Machine-learning estimates, not calculations

We ran ML-HSE06 on a F–Sb defect pair (F(O)–Sb(Zn)) in zinc monoxide and found that its binding energy of the complex (energy cost of separating the pair) for F(O)^• + Sb(Zn)^• ⇌ (F(O)–Sb(Zn))^•• is -0.25 eV.

We ran ML-estimated HSE06 on C on Si's site next to Zn on Si's site in 3C-SiC (F-43m) and found that its binding energy of the complex (energy cost of separating the pair) for C(Si)^× + Zn(Si)′ ⇌ (C(Si)–Zn(Si))′ is 0.32 eV.

We ran ML-HSE06 on a P–Be defect pair (P(Ge)–Be(i)) in α-quartz germanium(IV) oxide (remark: shallow levels aren't counted) and found that its (-/+) transition level above the valence band is 5.45 eV.

When a Sr–O defect pair (Sr(Zn)–O(i)) in zinc telluride is calculated with ML-HSE06, the binding energy of the complex (energy cost of separating the pair) for Sr(Zn)^× + O(i)^• ⇌ (Sr(Zn)–O(i))^• is 0.27 eV.

We ran ML-estimated HSE06 on a B–Ca defect pair (B(Hf)–Ca(Hf)) in monoclinic hafnium(IV) oxide and found that its binding energy of the complex (energy cost of separating the pair) for B(Hf)′ + Ca(Hf)^× ⇌ (B(Hf)–Ca(Hf))′ is 1.63 eV.

We ran surrogate HSE06 on a Ga–Li defect pair (Ga(Si)–Li(i)) in β-trisilicon tetranitride (P6_3/m, no. 176) and found that its binding energy of the complex (energy cost of separating the pair) for Ga(Si)′ + Li(i)′ ⇌ (Ga(Si)–Li(i))′′ is -0.13 eV.

We ran ML-estimated HSE06 on a Ta–Ta defect pair (Ta(Ga)–Ta(Ga)) in gallium monophosphide and found that its binding energy of the complex (energy cost of separating the pair) for Ta(Ga)^• + Ta(Ga)^• ⇌ (Ta(Ga)–Ta(Ga))^•• is 0.16 eV.

When an Ag–S defect pair (Ag(Si)–S(O)) in sinoite (disilicon dinitride oxide) is calculated with ML-HSE06 (remark: shallow levels aren't counted), the (2+/3+) triple donor level below the conduction band is 5.95 eV.

We ran surrogate HSE06 on an Al–As defect pair (Al(Mo)–As(Mo)) in 2H-moly disulfide and found that its binding energy of the complex (energy cost of separating the pair) for Al(Mo)′ + As(Mo)^× ⇌ (Al(Mo)–As(Mo))′ is 0.59 eV.

We ran ML-predicted HSE06 on F on C's site next to interstitial Cr in C (Fd-3m) and found that its binding energy of the complex (energy cost of separating the pair) for F(C)′′ + Cr(i)^× ⇌ (F(C)–Cr(i))′′ is 6.25 eV.

When P on Si's site next to Zn on Zr's site in ZrSiO4 (I41/amd) is calculated with estimated HSE06, the binding energy of the complex (energy cost of separating the pair) for P(Si)′ + Zn(Zr)′′ ⇌ (P(Si)–Zn(Zr))′′′ is -0.05 eV.

We ran ML-predicted HSE06 on a Ge–Y defect pair (Ge(Ga)–Y(Ga)) in gallium mononitride and found that its binding energy of the complex (energy cost of separating the pair) for neutral defects is 0.06 eV.

We ran ML-HSE06 on a Ca–Sn defect pair (Ca(Zr)–Sn(Zr)) in monoclinic zirconium(IV) oxide (P2_1/c, no. 14) and found that its binding energy of the complex (energy cost of separating the pair) for E_F at the CBM is -0.51 eV.

We ran ML-estimated r2SCAN on diffusion of the Y(Ti)-Vac(Ti) complex in anatase titanium(IV) oxide (5- charge state) and found that its migration barrier is 2.41 eV.

We ran ML-predicted r2SCAN on diffusion of the P(O)-Vac(O) complex in corundum aluminum(III) oxide (3+ charge state) and found that its migration barrier is 2.31 eV.

We ran ML-r2SCAN on Mn migration by the interstitial mechanism in HfZrO4 (Pc) (ordered ferroelectric, charge +3) and found that its migration barrier is 2.15 eV.

When W interstitial migration in bixbyite scandium sesquioxide (3+ charge state) is calculated with ML-estimated r2SCAN, the migration barrier is 2.32 eV.

When a vacancy–vacancy defect pair (Vac(Ga)–Vac(In)) in indium gallium zinc oxide (P2/m, no. 10) (an ordered alloy) is calculated with surrogate HSE06 (remark: shallow levels aren't counted), the (2-/0) transition level above the valence band is 1.48 eV.

We ran ML-estimated HSE06 on an In–Te defect pair (In(Sr)–Te(O)) in tetragonal strontium titanium trioxide (I4/mcm, no. 140) and found that its binding energy of the complex (energy cost of separating the pair) for neutral defects is 0.42 eV.

We ran ML-HSE06 on a S–Ti defect pair (S(O)–Ti(In)) in bixbyite diindium trioxide (remark: shallow levels aren't counted) and found that its (5+/7+) transition level above the valence band is 0.53 eV.

We ran ML-estimated HSE06 on Be on Cd's site next to P on Te's site in zinc-blende CdTe (F-43m) (remark: shallow levels aren't counted) and found that its (-/+) transition level below the conduction band is 1.3 eV.

We ran estimated r2SCAN on Ge migration by the vacancy mechanism in BeO (P63mc) (wurtzite, on Be's site, paired with a vacancy of Be, charge -2) and found that its migration barrier is 2.26 eV.

When a P–H defect pair (P(O)–H(i)) in alpha-tin(II) oxide is calculated with ML-predicted HSE06, the binding energy of the complex (energy cost of separating the pair) for E_F at the VBM is 0.61 eV.

When Ge on Y's site next to interstitial Cl in cubic Y2O3 (Ia-3) is calculated with estimated HSE06, the binding energy of the complex (energy cost of separating the pair) for E_F at the CBM is -0.46 eV.